Al3 As2 Ni3 O15 Sb1 (I4/mmm) by ML-r²SCAN+U => shear modulus G 120 GPa
Pd6 Pt1 Rh1 Zr8 (P63) by ML-r²SCAN => shear modulus G 35.6 GPa
Be1 Mg1 S3 Zn1 (Pmn21) by ML-r²SCAN+rVV10 => shear modulus G 34.3 GPa
Cd1 Cs2 H5 Rb1 (I4/mcm) by ML-r²SCAN => shear modulus G 8.6 GPa